Machine-learning estimates, not calculations

[surrogate r2SCAN+rVV10] Ag3Sn(021) (Pmmn) on top of YB2(10-10) (P6/mmm): work per unit area to separate the interface into two free surfaces = 2.4 J m⁻²